Estimates, from a fitted model

Columns: ML-estimated elastic constant C11 [GPa]; ML-estimated volume per atom [Å³/atom]; ML-estimated elastic modulus [GPa]
SrSe3: 63 26 53
Co0.8Ge0.2F2: 112 12.0 90
AlCu2V: 170 13.1 150
DyGd3P4: 175 23 140
Au7CuYb2: 158 18.2 90
Mo3Sb5Te2: 177 23 150
Al2Ge3S12Zn3: 72 21 68
Cs2I6Se: 17.4 43 15
Al8F4La: 141 15.9 110
In2.808Lu0.117Ca0.081Mg0.069Ga1.9Ge3O12: 215 12.1 140
Ce0.1La0.9: 39.4 37 36
Sn(MoO4)2: 105 15.3 70
RbBaF3 (Pm-3m): 73 22 45
AsIrRh: 341 14.5 190
Ru0.27Pd0.73: 295 14.4 230
Ni2O: 244 10.0 150